Ag(001)/scheelite-structured BaWO4(101) was studied in ML-r2SCAN+rVV10 with HSE06 band edges, where its ΦBn equals 2.66 eV.
amorphous Si73Al27 oxynitride with 32% N was studied in ML-r2SCAN+rVV10 (remark: a learned potential made the glass), where its formation energy relative to the pure elements equals -2.32 eV/atom.
P4/ncc Sr3SiO5(110) on Fm-3m Li2Te(110), fit 3 was studied in ML-r2SCAN+rVV10 with HSE06 band edges, where its Ev(Sr3SiO5) - Ev(Li2Te) equals -1.09 eV.
One nickel and one antimony atom with their lattice sites swapped in NiO6Sb2 (space group P4_2/mnm) (charge: 0) was studied in ML-r2SCAN+U, where its ΔE for site exchange of a nearby atom pair equals 2.52 eV.
Within ML-r2SCAN+rVV10, Nb2At6W3Se4S15 (space group P4/n) (remark: without LO-TO splitting) is found to have a highest-frequency Γ mode without LO–TO splitting of 470 1/cm.
a-Ge27.8Na9.1B1.1O61.9 was studied in ML-r2SCAN with HSE06's shift (remark: a learned potential made the glass; this method failed a lab check), where its predicted Tauc optical gap equals 4.25 eV.
Within ML-r²SCAN, V3B2/AlGaAs2(001) is found to have an interface energy E_int of 1.53 J m-2.
Within ML-r2SCAN with HSE06 band edges, Y vacancy in YBi7Ge6O24 (space group R3) (in the growth that favours it most) (remark: further charges may be stable) is found to have a formation energy (EF = Eg/2) of 0.93 eV.
t-HfO2(100) with a tetragonal AgInSe2(101) overlayer was studied in ML-r2SCAN+rVV10 with HSE06 band edges, where its Ev(AgInSe2) - Ev(HfO2) equals 2.64 eV.
Within ML-r2SCAN+rVV10, Fr3Rb3Bi4I12Cl6 (space group P-3m1) (at 300 K) is found to have an isotope-pure lattice thermal conductivity (LTC) of 0.271 W/(m·K).
As4B2Ni6Sc7 (space group Cmcm) was studied in ML-r²SCAN, where its formation energy from the elements equals -0.94 eV/atom.
Within ML-r²SCAN, a-Si27.4Ta7.3O50.3N15 (remark: a learned potential made the glass) is found to have a predicted Eg including tail states of 2.55 eV.
Within ML-r2SCAN+rVV10, In2Te4V (space group P-3m1) (remark: without LO-TO splitting) is found to have a highest-frequency Γ mode without LO–TO splitting of 219 1/cm.
Within an ML model of a learned potential, a-Si16.9Sr10.2Sc5.6Ti4.9O62.3 is found to have a mass density ρm of 3.33 g cm⁻³.
AlGd2Ru3 (space group R-3m) was studied in ML-r²SCAN, where its plasma energy ħω_p equals 3.74 eV.
Cl2PbTeTl2 (space group I4/mmm) was studied in ML-r2SCAN+rVV10, where its effective mass of holes equals 0.235 m_e.
Within an ML model of a learned potential, a-Al19.6Si18.8O50.5N11.1 is found to have a mass density ρm of 2.69 g cm⁻³.
Within an ML model of the bands' velocities (r2SCAN, with PBEsol's spin-orbit correction), C20Nb9Ta5V6 (space group P-1) is found to have an unscreened plasma frequency ωp from the r²SCAN functional of 3.13 eV.
Within ML-r2SCAN+rVV10, Ba4Al2Ir3Pd (space group Pm) is found to have a shear modulus μ of 16.5 GPa.
the F2Ga2Hf3Zr (100) surface (space group Pmmm) was studied in ML-r²SCAN, where its γ_surf equals 1.18 J m-2.
Within an ML model of a dielectric-dependent hybrid + spin-orbit coupling, β-Al0.5In0.5GaO3/β-In0.25Ga1.75O3 on β-Al0.75In0.25GaO3(−201) (remark: this method failed a lab check) is found to have an Ec(β-In0.25Ga1.75O3) - Ec(β-Al0.5In0.5GaO3) of -0.15 eV.
A Be interstitial in orthorhombic CdO3Ti (space group Pnma) was studied in an ML model of the study of a defect (r2SCAN, against HSE06's band edges) (remark: further charges may be stable), where its defect formation energy (DFE) with EF at the center of the band gap, under defect-favoring growth conditions equals -0.83 eV.
Within ML-r2SCAN, with HSE06's ε∞, As3CuFe4Mn6O20 (space group P2_1/m) is found to have a static εr of 12.8.
BaCuFTe (space group P4/nmm) was studied in ML-r²SCAN, where its electron effective mass equals 0.45 m_e.